Estimated by a model fitted to DFT

Formula  Space group  Case  Method  Result
polar orthorhombic HfO2  -  interstitial Be atom directly beside substitutional Ta on the Hf site  estimated HSE06  E_B (neutral) 0.54 eV
zinc-blende SiGe  F-43m  As substituting for Ge and the Sn_Si substitutional defect side by side, an ordered alloy  ML-HSE06  neutral complex dissociation energy 0.13 eV
monoclinic ZrO2  -  complex of the Si-on-Zr substitution and the Ba-on-Zr substitution at nearest-neighbour separation  estimated HSE06  binding energy (positive if they attract) (Ba_Zr(-2) + Si_Zr(0) → Ba_Zr–Si_Zr(-2)) 1.19 eV
α-quartz SiO2  -  nearest-neighbor pair of an extra, interstitial lithium atom and substitutional calcium on the silicon sublattice  surrogate HSE06  binding energy of the -1 complex 2.81 eV
4H-SiC  -  complex of a Re atom occupying a Si site and an O atom at an interstitial site  estimated HSE06  binding energy (positive if they attract) (between neutral defects) 1.13 eV
α-Al2O3  -  complex of carbon at an oxygen site and a copper atom at an interstitial site  ML-predicted HSE06  energy gain upon C_O(-2) + Cu_i(+1) → C_O–Cu_i(-1) 2.42 eV
wurtzite ZnO  -  nearest-neighbour configuration of S on the O sublattice and C at a site normally held by O  ML-estimated HSE06  binding energy (positive if they attract) (Fermi level at mid-gap) 0.44 eV
anatase (TiO2)  -  1NN complex of the W-on-Ti substitution with Al on the Ti sublattice  surrogate HSE06  pair binding energy (Al_Ti(-1) + W_Ti(+1) → Al_Ti–W_Ti(0)) 0.16 eV
hexagonal La2O3  -  C replacing an O atom beside a C atom occupying a La site  ML-estimated HSE06  binding energy with pair and constituents neutral 4.37 eV
tungstenite (WS2)  P63/mmc  nearest-neighbour configuration of Ti occupying one W site and the O_i defect  surrogate HSE06  defect-pair binding energy for Ti_W(0) + O_i(0) → Ti_W–O_i(0) 0.68 eV
h-BN  -  first-neighbour pair formed by the B-on-N substitution and one Cl atom in place of a host N atom  ML-HSE06  defect-pair binding energy for B_N(-1) + Cl_N(0) → B_N–Cl_N(-1) 1.97 eV
periclase (MgO)  -  nearest-neighbor pair of Ga in place of one Mg atom and C at an O site  ML-HSE06  fixed-charge binding energy for C_O(0) + Ga_Mg(+1) → C_O–Ga_Mg(+1) 0.73 eV
bixbyite Y2O3  -  S_O-Li_i complex  estimated HSE06  binding energy of the pair in charge state +1 0.17 eV
zinc-blende GaAs  -  interstitial Fe atom as a nearest neighbour of a single Si atom replacing Ga  surrogate HSE06  binding energy (positive if they attract) (between neutral defects) 0.08 eV
tetragonal rutile SnO2  -  Mo_Sn-C_i complex  ML-HSE06  binding energy (positive if they attract) (Mo_Sn(0) + C_i(0) → Mo_Sn–C_i(0)) 1.35 eV
zinc-blende AlAs  -  interstitial N atom as a nearest neighbour of one Be atom in place of a host Al atom  estimated HSE06  binding energy for E_F pinned at mid-gap 0.23 eV
InGaZnO4  P2/m  Y_Ga substitutional defect with Be at a site normally held by Ga as its nearest neighbour, an ordered alloy  ML-HSE06  binding energy (positive if they attract) (Be_Ga(0) + Y_Ga(0) → Be_Ga–Y_Ga(0)) 0.36 eV
bulk 2H-MoS2  -  hydrogen interstitial beside a Sn_Mo substitution  ML-HSE06  binding energy in the neutral charge state 1.49 eV
β-Si3N4  -  complex of boron in place of one silicon atom and an extra, interstitial chromium atom  ML-estimated HSE06  binding energy at E_F = the valence band's top 2.06 eV
zinc-blende CdTe  -  complex of Cl at a Te site and substitutional Sn on the Cd sublattice  surrogate HSE06  stabilization energy of the pair in Cl_Te(+1) + Sn_Cd(+2) → Cl_Te–Sn_Cd(+3) -0.63 eV
rutile GeO2  -  nearest-neighbour pair of a single N interstitial and the Na interstitial  ML-predicted HSE06  binding energy (positive if they attract) (N_i(+1) + Na_i(+1) → N_i–Na_i(+2)) 0.11 eV
ZrSiO4  I41/amd  La on Zr's site next to interstitial Ni  ML-HSE06  binding energy with the Fermi level at mid-gap 0.6 eV
wurtzite GaN  P63mc  H_i-Na_i pair  ML-predicted HSE06  binding energy with the Fermi level at the valence band's top -0.22 eV
zinc-blende GaP  F-43m  K on Ga's site next to Te on P's site  ML-HSE06  binding energy (attraction positive) for K_Ga(-2) + Te_P(+1) → K_Ga–Te_P(-1) 0.9 eV